At the ML-hybrid DFT (HSE06) level, the (100) surface of monoclinic RbCrP2O7 (P21/c) (from the bulk band edges) shows an ionization energy of 7.95 eV. At the ML-hybrid DFT (HSE06) level, the (11-1) surface of monoclinic CaBiLiS3 (P21/m) (from the bulk band edges) shows an ionization energy of 5.32 eV.